Output of a DFT surrogate (not calculations):

Cu2ZnSnAs2S2 (Fmm2)
functional: ML-DFT-r2SCAN
remark: without LO-TO splitting
top optical phonon: 313 cm⁻¹

InGaAs2–amorphous Ga0.5Ba0.5O0.76N0.33 interface
functional: ML-r2SCAN with hybrid band edges
remark: a learned potential made the glass; this method failed a lab check
electron barrier: 1.45 eV

Cu3Ni6Ag3Se16 (P321)
functional: ML-DFT-HSE06
predicted band gap: 0.00 eV

glassy Zr0.56Ca0.34Lu0.1O0.629N0.654
functional: ML-r2SCAN with HSE06's shift
remark: a learned potential made the glass; this method failed a lab check
predicted Tauc gap: 3.06 eV

AgZnRhF6 (P42nm)
functional: ML-DFT-r2SCAN
mean electron mass: 3.2 electron masses

Ba (110)/Ca-terminated orthorhombic perovskite-structured CaSnO3 (010) stack
functional: ML-r2SCAN+rVV10 with HSE06 band edges
electron barrier: -0.11 eV

Sc5Sn3/Si (110) Schottky junction, with interfacial Ge
functional: ML-r2SCAN with HSE06 band edges
remark: this method failed a lab check
electron barrier: 0.26 eV

glassy 39.4Li2O·24.2SiO2·12.1Ta2O5·24.2HfO2
functional: ML-r2SCAN+rVV10
remark: a learned potential made the glass
Young's modulus: 91 GPa

SiSeS(110) (Cmmm)
functional: ML-r2SCAN+rVV10
ionization potential: 6.07 eV

glassy 75SiO2·25SrO
functional: ML-DFT-r2SCAN
remark: a learned potential made the glass
static dielectric constant: 6.39

Gd2SeO6 (P21/c), at 300 K
functional: ML-DFT-r2SCAN
isotopically pure lattice thermal conductivity: 4.2 W/(m K)

glassy 34.2Ga2O3·65.8HfO2
functional: ML-r2SCAN+rVV10
remark: a learned potential made the glass
formation energy: -2.91 eV/atom

TlAsSe2 (Cc)
functional: ML-r2SCAN+rVV10
predicted band gap: 1.07 eV

CaSiAs2S6 (C2)
functional: ML-r2SCAN+rVV10
energy of formation: -0.75 eV per atom

CaSb2O4 (Pbcm)
functional: ML-DFT-r2SCAN
energy of formation: -2.02 eV per atom

In0.3125Ga0.6875Sb/AlAs0.5P0.5 on GaAs(110)
functional: ML-HSE06 + SOC
remark: this method failed a lab check
hole barrier from the first layer into the second: 2.04 eV